Estimates, from a fitted model

Columns: ML-estimated lattice parameter a [Å]; ML-estimated highest Raman-active frequency [THz]; ML-estimated formation enthalpy [eV/atom]
Sn0.82Sb0.18O2 (#136) is 4.845 24.1 -1.9
Ba0.39Zr0.61Al3 (#221) is 5.258 10.6 -0.42
P-43m NaTiAg3Te4 is 6.53 7.72 -0.48
Ca6Al2Co11O26 (#164) is 5.429 21.0 -2.1
La4PdO (#216) is 11.43 7.83 -1.3
La2Ag (#140) is 7.80 3.48 -0.18
VC0.8N0.2 (#225) is 4.423 20.9 -0.67
Fm-3m Li2.1Sb0.15Se0.85 is 7.29 11.9 -1.3
Mn0.15Ni1.85Ga (#194) is 4.989 8.99 -0.37
Sn0.1Ba0.9S (#225) is 9.82 7.14 -2.2
CsGdO2 (#166) is 3.635 13.0 -2.9
F-43m Ho4CdS is 10.65 7.84 -0.8
P63/mmc Pd0.99Te0.2914Si0.0186Bi0.7 is 5.561 6.13 -0.37
I4/mmm DySn2Pd5 is 6.77 6.57 -0.8
Rb3Sb2I1.44Br7.56 (#164) is 7.70 6.15 -1.2
P63/mcm Hf5SiAs3 is 7.65 10.3 -1.0